| Crystal | Symmetry | Theory | Electron effective mass [m_0] |
|---|---|---|---|
| Mg4MoNbO13V4 | I4_122, #98 | ML-r2SCAN+U+rVV10 | 6.2 |
| Fe6Mo6O36Sr11Y | P1, #1 | ML-r2SCAN+U | 2.61 |
| IrLiPbZr | F-43m, #216 | ML-r²SCAN | 1.25 |
| Cl8CsGa2Li | R-3, #148 | ML-r2SCAN+rVV10 | 0.59 |
| BLa2Li3O21Se3Ti3 | P2_1/c, #14 | ML-r²SCAN | 2.8 |
| KO5PPu | C2/c, #15 | ML-r²SCAN | 5.6 |
| AgNbO6W | P-31c, #163 | ML-r²SCAN | 1.94 |
| Al3GaK7Lu7O20 | P-6m2, #187 | ML-r²SCAN | 0.55 |